Read every value below as a machine-learned estimate of what the stated method would give, not as a calculation or measurement. Some random noise has been added.

The ML-predicted HSE06 functional places the defect-pair binding energy for the nearest-neighbour pair of one Pd atom in an interstitial position and Na at a site normally held by Ge in germanium (remark: all defects neutral) at 2.59 eV.
ML-predicted r2SCAN | an extra H atom between lattice sites at the Ge(001) face beneath a layer of SrSi (remark: an idealized interface) | interface segregation energy (lowest-energy interface site minus semiconductor bulk site) | -1.1 eV
For reference, the ML-predicted r2SCAN relaxed interfacial work of separation for the interface between Au(001) and ReB2(10-10) (rhenium diboride structure) containing Cl at 4.6 atoms per nm² (remark: not checked against measurements) is 0.8 J/m2.
Method: ML-predicted HSE06; property: neutral-pair binding energy; structure: the C-on-O substitution next to Sb on the O sublattice in In2O3 (Ia-3); value: 1.8 eV.
For the first-neighbour pair formed by Cr on the Ge sublattice and one C atom in place of a host Si atom in SiGe, the ML-predicted HSE06 pair binding strength (energy by which the neutral pair lies below its separate neutral constituents) is 1.20 eV.
Q: What is the ML-predicted r2SCAN segregation energy (best interface site versus semiconductor bulk, negative values favour pile-up) for a single Sn atom replacing Si at the boundary between Si(001) and a film of YH2 (remark: an idealized interface)? A: -0.1 eV.
At the ML-predicted r2SCAN+rVV10 level, the relaxed separation work for a layer of Pd(001) on a substrate of lithiophosphate-type Li3PO4(010) with 11.4 O atoms per square nanometre sandwiched between them (remark: this method failed a lab check: a work of adhesion's change between two substrates) is 0.7 J/m2.
In this work, the pair binding energy for the F interstitial as a nearest neighbour of Y at a site normally held by Ge in SiGe, ordered as zinc blende (the real alloy is random) (remark: all defects neutral) at the ML-predicted HSE06 level is 2.1 eV.
The neutral complex binding energy obtained with ML-predicted HSE06 for the Na-on-Si substitution and the Mo_Si substitutional defect side by side in 4H-SiC is about 1.0 eV.
Density functional theory with ML-predicted HSE06 puts the pair binding energy (energy of the isolated neutral defects minus that of the neutral pair) for the nearest-neighbour configuration of Na substituting for Ge and substitutional Hf on the Si site in SiGe (F-43m) at about 2.7 eV.
ML-predicted r2SCAN+rVV10 puts the work of separation (relaxed, with the impurity staying on whichever surface gives the lower energy) for an interface holding F at 0.56 monolayer coverage between Pt(111) and B-ended TiB2(0001) (aluminium diboride structure) (remark: this method has passed no lab check, and failed one on pairs that react) at 0.5 J/m².
With ML-predicted HSE06, the binding energy (cost of moving the two defects far apart, all species neutral) for Ge containing Te substituting for Ge and an extra Ni atom between lattice sites as nearest neighbours is 0.3 eV.
Turning to the dopant-decorated vacancy Sb2V in Ge (Fd-3m) after capturing an interstitial Au atom, the ML-predicted HSE06 sequential binding energy (energy with which the preformed neutral cluster holds one further neutral interstitial) amounts to about 3.5 eV.
ML-predicted HSE06 puts the binding energy (neutral pair relative to its separate neutral parts, positive if bound) for silicon with one S atom in an interstitial position sitting right next to the B_Si substitutional defect at about 0.59 eV.
